Properties predicted by machine learning:

When CsYBaSe3 in Cmcm is calculated with ML-DFT-r2SCAN, the E is 39.5 GPa.